Surrogate-model predictions

Crystal	Space group	Case	Functional	Remark	Result
hafnium oxide (HfO2)	Pca2_1	complex of hydrogen at an interstitial site and substitutional phosphorus on the oxygen site	surrogate hybrid DFT (HSE06)	shallow levels aren't counted	E_CBM - E(0/2+) 3.67 eV
monoclinic ZrO2	P21/c	Y on Zr's site next to Zn on Zr's site	ML-hybrid DFT (HSE06)	shallow levels aren't counted	E(3-/-) - E_VBM 1.67 eV
beta-silicon nitride	-	complex of substitutional oxygen on the nitrogen site and substitutional beryllium on the silicon site	ML-estimated hybrid DFT (HSE06)	-	binding energy of the complex (E_F = E_v + E_g/2, energy released on pairing) 2.6 eV
wurtzite zinc oxide	P6_3mc	complex of cobalt at an interstitial site and an oxygen vacancy defect	surrogate hybrid DFT (HSE06)	-	binding energy of the complex (n-type limit, E_F = E_c, energy released on pairing) 0.32 eV
zinc blende ZnSe	F-43m	complex of substitutional tellurium on the selenium site and substitutional molybdenum on the zinc site	surrogate hybrid DFT (HSE06)	-	binding energy of the complex (neutral defects, energy released on pairing) 0.34 eV
quartz (silica)	P3_221	complex of lithium at an interstitial site and substitutional aluminum on the silicon site	surrogate hybrid DFT (HSE06)	-	binding energy of the complex (Al_Si^{-} + Li_i^{+} ⇌ (Al_Si–Li_i)^{0}, energy released on pairing) 1.28 eV
boron nitride (BN)	F-43m	complex of a nitrogen vacancy defect and substitutional yttrium on the boron site	ML-estimated hybrid DFT (HSE06)	-	binding energy of the complex (neutral defects, energy released on pairing) 3.78 eV
3C-SiC	F-43m	Cl on C's site next to S on C's site	ML-predicted hybrid DFT (HSE06)	-	binding energy of the complex (neutral defects, energy released on pairing) 0 eV
zinc blende aluminum arsenide	F-43m	complex of substitutional silicon on the aluminum site and substitutional fluorine on the arsenic site	ML-predicted hybrid DFT (HSE06)	shallow levels aren't counted	E_CBM - E(+/2+) 1.62 eV
2H-MoS2	P63/mmc	Al on Mo's site next to Re on Mo's site	surrogate hybrid DFT (HSE06)	-	binding energy of the complex (neutral defects, energy released on pairing) 1.37 eV
tetragonal strontium titanate	-	complex of substitutional potassium on the titanium site and substitutional beryllium on the titanium site	ML-hybrid DFT (HSE06)	shallow levels aren't counted	E(0/+) - E_VBM 0.88 eV
θ-alumina	C2/m	magnesium interstitial migration, neutral	estimated DFT (r2SCAN)	-	migration barrier 0.59 eV